# Learned estimates of DFT results for real and hypothetical materials (not first-principles results)

With ML-r2SCAN+SOC, we obtain for triclinic C<sub>9</sub>H<sub>20</sub>Cl<sub>2</sub>Sr<sub>2</sub>O<sub>5</sub>Bi (P-1) a conduction spin splitting coefficient α of 0.0000 eV Å.
Calculations on triclinic Rb<sub>2</sub>Y<sub>2</sub>HfSb<sub>9</sub>S<sub>18</sub> (P1) with ML-r2SCAN+SOC yield a conduction spin splitting coefficient α of 0.2363 eV Å.
Calculations on orthorhombic YF<sub>3</sub> (yttrium(III) fluoride) (Pnma) with ML-r2SCAN+SOC yield a conduction spin splitting coefficient α of 0.0000 eV Å.
Calculations on CaBa4Se5 (I4/mmm) with ML-r2SCAN+SOC yield a conduction spin splitting coefficient α of 0.0000 eV Å.
With ML-r2SCAN+SOC, we obtain for monoclinic O<sub>15</sub>H<sub>20</sub>N<sub>4</sub> (C2/m) a conduction spin splitting coefficient α of 0.0000 eV Å.
Calculations on monoclinic barium niobium nitride Ba<sub>2</sub>NbN<sub>3</sub> (C2/c) with ML-r2SCAN+SOC yield a conduction spin splitting coefficient α of 0.0000 eV Å.
With ML-r2SCAN+SOC, we obtain for LiF (P63mc) a conduction spin splitting coefficient α of 0.0388 eV Å.
Calculations on rhombohedral Y<sub>2</sub>(CO<sub>2</sub>)<sub>3</sub> (R-3c) with ML-r2SCAN+SOC yield a conduction spin splitting coefficient α of 0.0000 eV Å.
With ML-r2SCAN+SOC, we obtain for SrCa2Mg15As12 (P-3m1) a conduction spin splitting coefficient α of 0.0000 eV Å.
Calculations on monoclinic K<sub>2</sub>BaAg<sub>6</sub>Sn<sub>4</sub>Te<sub>10</sub>O<sub>3</sub> (C2) with ML-r2SCAN+SOC yield a conduction spin splitting coefficient α of 0.4685 eV Å.
With ML-r2SCAN+SOC, we obtain for orthorhombic RbBiSb<sub>2</sub>Se<sub>2</sub>S<sub>4</sub> (I222) a conduction spin splitting coefficient α of 0.5550 eV Å.
With ML-r2SCAN+SOC, we obtain for triclinic rubidium beryllium thallium chloride RbBe<sub>2</sub>TlCl<sub>6</sub> (P1) a conduction spin splitting coefficient α of 0.3408 eV Å.
With ML-r2SCAN+SOC, we obtain for triclinic K<sub>4</sub>LiAg<sub>6</sub>Pb<sub>2</sub>Cl<sub>15</sub> (P-1) a conduction spin splitting coefficient α of 0.0000 eV Å.
Calculations on magnetoplumbite-type lead hexaaluminate with ML-r2SCAN+SOC yield a conduction spin splitting coefficient α of 0.0000 eV Å.
Calculations on trigonal CsLaW<sub>2</sub>O<sub>8</sub> (cesium lanthanum double tungstate) (P-3m1) with ML-r2SCAN+SOC yield a conduction spin splitting coefficient α of 0.0000 eV Å.
Calculations on monoclinic Pb<sub>4</sub>TeBr<sub>6</sub> (Cm) with ML-r2SCAN+SOC yield a conduction spin splitting coefficient α of 0.4906 eV Å.